Calculated results with some random noise added

HfO2 (Pca21), single Y atom replacing Hf adjacent to Si substituting for Hf
functional: approximate HSE06
energy released by the reaction Si_Hf(0) + Y_Hf(-1) → Si_Hf–Y_Hf(-1): 0.43 eV